Estimated by a model fitted to DFT

ML-predicted HSE06 gives the first-neighbour pair formed by the N_i defect and a single Fe interstitial in wurtzite ZnO a binding energy (positive if they attract) (between neutral defects) of 2.02 eV.
ML-HSE06 predicts that a nearest-neighbor pair of an extra, interstitial Na atom and a S_Ge substitution in diamond-cubic Ge in Fd-3m has a neutral complex dissociation energy of 0.65 eV.
estimated HSE gives a complex of a vanadium interstitial and interstitial O in monoclinic HfO2 an association energy ((O_i-vanadium_i)• from O_i′′ + vanadium_i•••, energy cost of separating the pair) of 2.26 eV.
estimated HSE06 predicts that beryllium at a carbon site next to a Ni_i interstitial in C in Fd-3m has a neutral complex dissociation energy of 4.96 eV.
estimated HSE06 gives a nearest-neighbor pair of a Mn interstitial and an extra, interstitial Co atom in theta-Al2O3 a defect-pair binding energy for Co_i(+2) + Mn_i(+2) → Co_i–Mn_i(+4) of -1.45 eV.
ML-estimated HSE06 predicts that Ga at a site normally held by O and Be at an interstitial site side by side in beta-Ga2O3 in C2/m has a neutral-state association energy of 2.25 eV.
ML-HSE06 gives a single O interstitial and Lu on the Si sublattice side by side in α-quartz SiO2 in P3221 an equilibrium binding energy at the valence band's top of 1.86 eV.
estimated HSE06 gives the Cu_i defect and Li at an interstitial site on neighbouring sites in HfZrO4 in Pc (an ordered alloy) a complex binding energy with E_F at the conduction band's bottom of 0.1 eV.
ML-estimated HSE06 gives an extra, interstitial Si atom beside an extra, interstitial K atom in silicon a binding energy in the neutral charge state of 1.1 eV.
ML-predicted HSE06 predicts that the K_Sn-Si_O pair in rutile SnO2 in P42/mnm has an energy released by the reaction K_Sn(-3) + Si_O(+4) → K_Sn–Si_O(+1) of 5.17 eV.
ML-HSE06 gives the As_N-Na_i pair in wurtzite GaN a fixed-charge binding energy for As_N(+1) + Na_i(+1) → As_N–Na_i(+2) of -0.13 eV.
estimated HSE06 gives O at a C site next to a Cu_i interstitial in beta-SiC a complex binding energy with E_F at mid-gap of 0.06 eV.
ML-HSE06 predicts that substitutional barium on the zirconium sublattice beside an aluminum atom occupying a zirconium site in monoclinic ZrO2 has a binding energy (positive if they attract) (Fermi level at the conduction band's bottom) of 0.57 eV.
ML-predicted HSE06 predicts that the nearest-neighbour pair of P occupying one Al site and Mn at an interstitial site in wurtzite AlN has a binding energy (positive if they attract) (P_Al(-2) + Mn_i(0) → P_Al–Mn_i(-2)) of 1.99 eV.
estimated HSE06 predicts that a nearest-neighbor pair of Na replacing a Ti atom and Ga on the Ti site in rutile (TiO2) has a binding energy (positive if they attract) (Ga_Ti(-1) + Na_Ti(-3) → Ga_Ti–Na_Ti(-4)) of -0.15 eV.
surrogate HSE06 gives Sn occupying one In site as a nearest neighbour of one B atom in place of a host In atom in ZB InP a pair binding energy (B_In(0) + Sn_In(+1) → B_In–Sn_In(+1)) of -0.03 eV.